Estimates for ideal, clean interfaces

the AlPO<sub>4</sub>(0001) [P3<sub>1</sub>21]/Na<sub>2</sub>Se(111) [Fm-3m] interface was studied in ML-estimated r2SCAN+rVV10, where its work of separation equals 1.37 J/m².
the Er(10-11) [P6<sub>3</sub>/mmc]/Cr<sub>3</sub>C<sub>2</sub>(100) [Pnma] interface was studied in ML-estimated r2SCAN+rVV10, where its work of separation equals 3.81 J/m².
Within ML-estimated r2SCAN+rVV10, R-3c Al2O3(0001) on F-43m AgI(111)B is found to have a work of separation of 0.42 J/m².
Within ML-estimated r2SCAN+rVV10, Ima2 Ba2In2O5(100) on Fm-3m SrF2(110) is found to have a work of separation of 1.25 J/m².
the TaNi<sub>2</sub>(110) [I4/mmm]/Mo<sub>2</sub>N(100) [I4<sub>1</sub>/amd] interface was studied in ML-estimated r2SCAN+rVV10, where its work of separation equals 4.18 J/m².
the Ni<sub>2</sub>B(110) [I4/mcm]/Ta(111) [Im-3m] interface was studied in ML-estimated r2SCAN+rVV10, where its work of separation equals 5.11 J/m².
the RbI(100) [Fm-3m]/BaS(100) [Fm-3m] interface was studied in ML-estimated r2SCAN+rVV10, where its work of separation equals 0.24 J/m².
the Ge<sub>2</sub>ON<sub>2</sub>(100) [Cmc2<sub>1</sub>]/SnWO<sub>4</sub>(010) [Pnna] interface was studied in ML-estimated r2SCAN+rVV10, where its work of separation equals 1.64 J/m².
P-6m2 WC(11-20) on Pbcn V2C(110) was studied in ML-estimated r2SCAN+rVV10, where its work of separation equals 5.8 J/m².
Within ML-estimated r2SCAN+rVV10, Ibam Ba2ZnBi2(010) on Fm-3m ScN(100) is found to have a work of separation of 0.58 J/m².
Within ML-estimated r2SCAN+rVV10, the V<sub>3</sub>B<sub>2</sub>(110) [P4/mbm]/PtGe<sub>2</sub>(110) [Pnnm] interface is found to have a work of separation of 3.67 J/m².
Within ML-estimated r2SCAN+rVV10, the PtCoO<sub>2</sub>(01-12) [R-3m]/PdSe<sub>2</sub>(001) [Pbca] interface (remark: this method failed a lab check: work of separation) is found to have a work of separation of 0.98 J/m².
the Sc<sub>2</sub>Si<sub>2</sub>O<sub>7</sub>(010) [C2/m]/Na<sub>2</sub>O(111) [Fm-3m] interface was studied in ML-estimated r2SCAN+rVV10, where its work of separation equals 1.53 J/m².
the MoP(10-10) [P-6m2]/BaAgP(10-10) [P6<sub>3</sub>/mmc] interface was studied in ML-estimated r2SCAN+rVV10 (remark: this method failed a lab check: work of separation), where its work of separation equals 1.1 J/m².
Within ML-estimated r2SCAN+rVV10, the YNi<sub>2</sub>(110) [Fd-3m]/Sr<sub>3</sub>BiN(110) [Pm-3m] interface (remark: this method failed a lab check: work of separation) is found to have a work of separation of 2.01 J/m².
the AlN(10-10) [P6<sub>3</sub>mc]/BeSe(100) [F-43m] interface was studied in ML-estimated r2SCAN+rVV10, where its work of separation equals 1.83 J/m².
Within ML-estimated r2SCAN+rVV10, the Ir(100) [Fm-3m]/Te<sub>2</sub>O<sub>5</sub>(001) [P2<sub>1</sub>] interface (remark: this method failed a lab check: work of separation) is found to have a work of separation of 1.88 J/m².
the AuSn(0001) [P6<sub>3</sub>/mmc]/Ni<sub>2</sub>Ge(001) [Pnma] interface was studied in ML-estimated r2SCAN+rVV10, where its work of separation equals 2.84 J/m².
the interface between NiAl(110) and LaScO<sub>3</sub>(001) (orthorhombic perovskite structure) was studied in ML-estimated r2SCAN+rVV10 (remark: this method failed a lab check: a work of adhesion's change between two substrates), where its work of separation equals 1.49 J/m².
P63/mcm Y5Ge3(10-10) on P-6m2 MoP(10-10) was studied in ML-estimated r2SCAN+rVV10, where its work of separation equals 3.15 J/m².
Within ML-estimated r2SCAN+rVV10, the Mg(10-10) [P6<sub>3</sub>/mmc]/YGe(001) [Cmcm] interface is found to have a work of separation of 1.52 J/m².
Immm RbO(011) on Fm-3m KBr(100) was studied in ML-estimated r2SCAN+rVV10, where its work of separation equals 0.23 J/m².
Within ML-estimated r2SCAN+rVV10, the interface between Bi(0001) and Mo-terminated Mo<sub>3</sub>Si(001) (A15 structure) (remark: this method has passed no lab check, and failed one on pairs that react) is found to have a work of separation of 2.03 J/m².
Within ML-estimated r2SCAN+rVV10, the Pd(110) [Fm-3m]/La<sub>2</sub>BiO<sub>2</sub>(103) [I4/mmm] interface is found to have a work of separation of 2.21 J/m².